Properties predicted by machine learning for known or invented materials.

a film of amorphous Ti0.7Al0.3O1.85 on 4H-SiC was studied in ML-r²SCAN with hybrid band edges (remark: a learned potential made the glass; this method failed a lab check), where its ΔE_c (Ti0.7Al0.3O1.85 minus 4H-SiC) equals -0.23 eV.
Within ML-r²SCAN+rVV10, Al2O3-ZrO2-TiO2-K2O glass (31 mol% ZrO2, 28.2 mol% TiO2 and 3.5 mol% K2O, balance Al2O3) (remark: a learned potential made the glass) is found to have a Young's modulus of 132 GPa.
the junction between In0.0625Ga0.9375As0.5625Sb0.4375 and Al0.875In0.125P, (001) orientation, at the in-plane lattice constant of InP was studied in ML-HSE06 + SOC (remark: this method failed a lab check), where its valence-band edge of In0.0625Ga0.9375As0.5625Sb0.4375 above that of In0.125Al0.875P equals 0.97 eV.
Si0.58Zr0.23B0.19O1.43N0.31 glass was studied in ML-r²SCAN+rVV10 (remark: a learned potential made the glass), where its formation energy per atom (E_form) equals -2.64 eV atom⁻¹.
A H interstitial (H_i) in orthorhombic HgCu2GeS4 in Pmn21 was studied in an ML model of the study of a defect (r²SCAN, against HSE06's band edges) (remark: further charges may be stable), where its energy of formation of the defect with the Fermi energy at the gap centre, in the growth limit that favours it equals 1.38 eV.
Cu(111) on BaSO4(100) (baryte structure) was studied in ML-r²SCAN+rVV10 (remark: this method failed a lab check), where its interfacial cleavage energy equals 0.48 J/m^2.
Within ML-DD-RSH-CAM, Ge-site Ga (Ga_Ge) in orthorhombic GeS2 (germanium(IV) sulfide) in Fdd2 (remark: further charges may be stable) is found to have a trap level E_t − E_v (+/0) of 0.83 eV.
Within ML-DFT-r2SCAN, the (10-11) surface of La2Co12Ba7 in P-3m1 is found to have a surface energy γ of 0.46 J/m^2.
a LaOBr(001)/CoPt(001) junction was studied in ML-r²SCAN+rVV10 (remark: this method failed a lab check), where its work of separation (WoS) equals 0.79 J/m^2.
Within ML-r²SCAN with HSE06's shift, TiO2-Ta2O5-GeO2-Nb2O5 glass (26.2 mol% GeO2, 21.9 mol% Ta2O5 and 3.1 mol% Nb2O5, balance TiO2) (remark: a learned potential made the glass; this method failed a lab check) is found to have an estimated Tauc-plot optical bandgap of 4.34 eV.
Fm-3m NiSi2(111) on Ima2 Sr2In2O5(100), fit 2 was studied in ML-r²SCAN+rVV10 (remark: this method failed a lab check), where its work of separation (WoS) equals 2.68 J/m^2.
C6H10NNaO9S in P-1 was studied in ML-DFT-r2SCAN, where its E_form equals -0.81 eV atom⁻¹.